# Properties predicted by machine learning

tetragonal CaZr(SbS₄)₂ (I4̄m2)
functional: ML-DFT-r2SCAN
static dielectric constant: 20

rhombohedral Tl₂Zn₇Ga₂₈Te₁₀As₂₈ (R3m)
functional: ML-DFT-r2SCAN
static dielectric constant: 15

triclinic La₂Sb₂O₇ (P1)
functional: ML-DFT-r2SCAN
static dielectric constant: 24

BaDy2MnSe5 (I4/mcm)
functional: ML-r2SCAN and PBEsol+U
static dielectric constant: 23

monoclinic K₄BeAlSi₄O₁₂Cl (C2/c)
functional: ML-DFT-r2SCAN
static dielectric constant: 5.9

Sr3Pb2S7 (P21/c)
functional: ML-r2SCAN and r2SCAN+rVV10
static dielectric constant: 19

monoclinic Bi₂S₅ (C2/m)
functional: ML-r2SCAN and r2SCAN+rVV10
static dielectric constant: 46

Pb4Zr3HfO12 (Cm)
functional: ML-DFT-HSE06
static dielectric constant: 66